Within ML-DFT (r2SCAN), amorphous W56Si44 (at.%) (remark: a learned potential made the glass) is found to have a formation energy per atom of 0.11 eV per atom. orthorhombic AlInN2(010) [wurtzite (10-10)] grown on orthorhombic InPO4(001) was studied in ML-r2SCAN+rVV10 (remark: this method failed a lab check), where its work of separation per unit area equals 1.92 J/m². Cl incorporated on the Se sublattice in BiRhSe in No. 198 was studied in ML-hybrid DFT (HSE06) (remark: further charges may be stable), where its (+1/0) level relative to the valence band maximum equals 0.67 eV. Within ML-DFT (r2SCAN), La2ScIr4Ge3 in P-4m2 is found to have a shear modulus of elasticity of 51 GPa.